Surrogate-model predictions

crystal & theory & remark & W$_{sep}$ [J/m²] \\
\hline
BaMoO$_{3}$(110)/InGaP$_{2}$(100) [zincblende (110)] junction & ML-estimated r²SCAN+rVV10 & this method failed a lab check: work of separation & 1.3 \\
Pnma Cr3C2(100) on I-42d ZnGeAs2(110) & ML-estimated r²SCAN+rVV10 & this method failed a lab check: work of separation & 2.6 \\
Ag$_{3}$Sn(001)/CsS(101) junction & ML-estimated r²SCAN+rVV10 & this method failed a lab check: work of separation & 0.4 \\
LaRh$_{2}$(100)/SrPd$_{2}$(110) junction & ML-estimated r²SCAN+rVV10 & - & 2.5 \\
Ta(110)/Mo$_{2}$C(010) junction & ML-estimated r²SCAN+rVV10 & - & 5.1 \\
CoPt(001)/AlB2-type YSi$_{2}$(10-11) junction & ML-estimated r²SCAN+rVV10 & - & 3.9 \\
Fm-3m HfB12(111) on Im-3m W(111) & ML-estimated r²SCAN+rVV10 & - & 5.8 \\
Nb$_{3}$Au(110)/Y$_{3}$Ge$_{4}$(001) junction & ML-estimated r²SCAN+rVV10 & - & 3.1 \\
Im-3m Mo(110) on Pnma Pd3B(110) & ML-estimated r²SCAN+rVV10 & - & 4.2 \\
Nb$_{2}$Se(100)/Ta$_{2}$B(101) junction & ML-estimated r²SCAN+rVV10 & - & 3 \\
P-3m1 TiTe2(0001) on P6222 NbSi2(0001) & ML-estimated r²SCAN+rVV10 & - & 1 \\
Nb$_{3}$S$_{4}$(10-10)/BaPd(010) junction & ML-estimated r²SCAN+rVV10 & - & 1.2 \\
FePt(100)/CaCl$_{2}$(100) junction & ML-estimated r²SCAN+rVV10 & this method failed a lab check: work of separation & 0.7 \\
CdSnP$_{2}$(101)/RbTmO$_{2}$(0001) junction & ML-estimated r²SCAN+rVV10 & - & 0.4 \\
MgPd(100)/NbAs$_{2}$(20-1) junction & ML-estimated r²SCAN+rVV10 & - & 2.4 \\
Li$_{3}$Sb(111)/Ca$_{4}$As$_{2}$O(101) junction & ML-estimated r²SCAN+rVV10 & - & 1 \\
AcCl$_{3}$(10-10)/BaHCl(001) junction & ML-estimated r²SCAN+rVV10 & - & 0.3 \\
LaCuO$_{3}$(01-12)/Na$_{2}$S$_{5}$(110) junction & ML-estimated r²SCAN+rVV10 & this method failed a lab check: work of separation & 1.4 \\
P21/m TaSe3(001) on C2/m TaTe2(20-1) & ML-estimated r²SCAN+rVV10 & - & 0.3 \\
ThRh$_{3}$(111)/Fe$_{3}$Al(100) junction & ML-estimated r²SCAN+rVV10 & - & 3.8 \\
TaN(10-11) [P-62m]/Hf$_{3}$Ge$_{2}$(110) junction & ML-estimated r²SCAN+rVV10 & - & 3.5 \\
Ru$_{2}$Si(100)/Si(110) junction & ML-estimated r²SCAN+rVV10 & this method failed a lab check: work of separation & 4.9 \\
ScAl$_{3}$(110)/CdP$_{2}$(100) junction & ML-estimated r²SCAN+rVV10 & this method failed a lab check: work of separation & 1.4 \\
monoclinic MoO$_{2}$(10-1)/BaZnF$_{4}$(110) junction & ML-estimated r²SCAN+rVV10 & this method failed a lab check: work of separation & 0.8 \\